Machine-learning estimates for known or invented materials (not simulated directly).

1. C$_8$H$_{12}$Cl$_4$ (space group #14): ML-r2SCAN+rVV10 vibrational Helmholtz energy A$_{vib}$ at 298 K 189 meV per atom
2. ScB6 (space group Pm-3m): ML-r2SCAN vibrational Helmholtz energy A$_{vib}$ at 298 K 95 meV per atom
3. F$_6$LiTi (space group #2): ML-r2SCAN vibrational Helmholtz energy A$_{vib}$ at 298 K 16 meV per atom
4. BeInS$_4$Zn (space group #74): ML-r2SCAN vibrational Helmholtz energy A$_{vib}$ at 298 K 1 meV per atom
5. Bi$_2$FeO$_6$Sc (space group #146): ML-r2SCAN+U vibrational Helmholtz energy A$_{vib}$ at 298 K 19 meV per atom
6. S$_6$TiY$_3$ (space group #146): ML-r2SCAN vibrational Helmholtz energy A$_{vib}$ at 298 K -8 meV per atom
7. Be$_4$Te$_5$Zn (space group #131): ML-r2SCAN vibrational Helmholtz energy A$_{vib}$ at 298 K -3 meV per atom
8. Ba$_3$BiK$_3$O$_{10}$Te (space group #8): ML-r2SCAN vibrational Helmholtz energy A$_{vib}$ at 298 K 2 meV per atom
9. NaPaSe2 (space group R-3m): ML-r2SCAN+rVV10 vibrational Helmholtz energy A$_{vib}$ at 298 K -43 meV per atom
10. manganese(II) metaphosphate (space group #146): ML-r2SCAN+U vibrational Helmholtz energy A$_{vib}$ at 298 K 72 meV per atom
11. In$_7$Na$_9$Ni$_6$Pt$_3$Sn$_2$ (space group #160): ML-r2SCAN vibrational Helmholtz energy A$_{vib}$ at 298 K -41 meV per atom
12. Rb2KInF6 (space group Fm-3m): ML-r2SCAN+U vibrational Helmholtz energy A$_{vib}$ at 298 K -29 meV per atom
13. Mg$_4$Ni$_6$O$_3$Zn$_8$ (space group #123): ML-r2SCAN vibrational Helmholtz energy A$_{vib}$ at 298 K -1 meV per atom
14. As$_2$Bi$_7$Ni$_3$O$_{50}$Sb$_7$Zn$_7$ (space group #143): ML-r2SCAN+U vibrational Helmholtz energy A$_{vib}$ at 298 K 38 meV per atom
15. GaNbPtTi$_2$Zr$_2$ (space group #25): ML-r2SCAN vibrational Helmholtz energy A$_{vib}$ at 298 K -23 meV per atom
16. AuOSe (space group #14): ML-r2SCAN vibrational Helmholtz energy A$_{vib}$ at 298 K -12 meV per atom
17. F$_8$PtTl$_2$ (space group #2): ML-r2SCAN+rVV10 vibrational Helmholtz energy A$_{vib}$ at 298 K -2 meV per atom
18. ZnGa6Fe3Ge3Ir3 (space group P63/mmc): ML-r2SCAN vibrational Helmholtz energy A$_{vib}$ at 298 K -26 meV per atom
19. NiTe (space group P4/nmm): ML-r2SCAN+rVV10 vibrational Helmholtz energy A$_{vib}$ at 298 K -38 meV per atom
20. Cr3Ag4IrS2O6 (space group P-1): ML-r2SCAN vibrational Helmholtz energy A$_{vib}$ at 298 K 17 meV per atom
21. POF3 (space group P21/c): ML-r2SCAN+rVV10 vibrational Helmholtz energy A$_{vib}$ at 298 K 54 meV per atom
22. VSe (space group P4/nmm): ML-r2SCAN+rVV10 vibrational Helmholtz energy A$_{vib}$ at 298 K -12 meV per atom
23. GaGeP$_3$ (space group #62): ML-r2SCAN vibrational Helmholtz energy A$_{vib}$ at 298 K 7 meV per atom
24. Bi$_3$CuZr$_5$ (space group #193): ML-r2SCAN vibrational Helmholtz energy A$_{vib}$ at 298 K -38 meV per atom